ML-r²SCAN gives orthorhombic Sc$_2$HfCuNi$_2$Al$_3$ in Amm2 an elastic constant C$_{33}$ of 184 GPa.
ML-r²SCAN gives Sm2BeGe2 in C2/m an elastic constant C$_{33}$ of 159 GPa.
ML-r2SCAN+rVV10 gives triclinic BaTe$_3$As$_2$O$_4$ in P$\bar{1}$ an elastic constant C$_{33}$ of 42 GPa.
ML-r2SCAN+U gives orthorhombic BaSm$_2$NiO$_5$ in Immm an elastic constant C$_{33}$ of 247 GPa.
ML-r²SCAN predicts that monoclinic Nb$_5$N$_6$ in C2/m has an elastic constant C$_{33}$ of 518 GPa.
ML-r²SCAN predicts that MnLaPt in P4/mbm has an elastic constant C$_{33}$ of 132 GPa.
ML-r²SCAN gives tetragonal Zn$_{11}$(CN$_2$)$_2$N$_6$ in P4$_2$/mnm an elastic constant C$_{33}$ of 193 GPa.
ML-r²SCAN gives monoclinic In$_4$GePSe$_2$ in P2/m an elastic constant C$_{33}$ of 100 GPa.
ML-r²SCAN predicts that orthorhombic Sr$_{10}$La$_2$Mg$_{10}$ScV in Pmmm has an elastic constant C$_{33}$ of 37 GPa.
ML-r²SCAN predicts that orthorhombic HfRuPtAg in Pmmm has an elastic constant C$_{33}$ of 288 GPa.
ML-r²SCAN predicts that tetragonal ordered HfPdIrIn$_{0.5}$Al$_{0.5}$ in P$\bar{4}$m2 has an elastic constant C$_{33}$ of 217 GPa.
ML-r2SCAN+rVV10 gives La4PtNi3 in Cmmm an elastic constant C$_{33}$ of 83 GPa.